Estimates for ideal, clean interfaces

According to ML-r²SCAN+rVV10, the Sr₃BiN(110)/SrBi₂O₄(100) interface has a work of separation W_sep of 0.54 J m⁻².